Estimates for ideal, clean interfaces

When Ni$_{2}$In$_{3}$(0001)/ZnGeN$_{2}$(010) is calculated with estimated r2SCAN+rVV10 (remark: this method failed a lab check: work of separation), the work of separation per unit area is 1.8 J m-2.
When PtSi(100)/SrO$_{2}$(001) is calculated with estimated r2SCAN+rVV10 (remark: this method failed a lab check: work of separation), the work of separation per unit area is 3.3 J m-2.
We ran estimated r2SCAN+rVV10 on a film of K2SnCl6 (110) on Tl2PtCl6 (110) and found that its work of separation per unit area is 0.4 J m-2.
When Y$_{2}$C(10$\bar{1}$4)/BaTe(100) is calculated with estimated r2SCAN+rVV10 (remark: this method failed a lab check: work of separation), the work of separation per unit area is 0.8 J m-2.
We ran estimated r2SCAN+rVV10 on IrAs$_{3}$(110)/GaF$_{3}$(10$\bar{1}$4) and found that its work of separation per unit area is 0.8 J m-2.
When BaSiF$_{6}$(11$\bar{2}$0)/ZrSiO$_{4}$(110) is calculated with estimated r2SCAN+rVV10, the work of separation per unit area is 0.3 J m-2.
When N-terminated TaN(0001) (tungsten carbide structure) with a Li(110) overlayer is calculated with estimated r2SCAN+rVV10 (remark: this method has passed no lab check, and failed one on pairs that react), the interface separation energy is 4.1 J m-2.
We ran estimated r2SCAN+rVV10 on Co$_{2}$Al$_{9}$(101)/KPrO$_{2}$(0001) (remark: this method failed a lab check: work of separation) and found that its work of separation per unit area is 0.6 J m-2.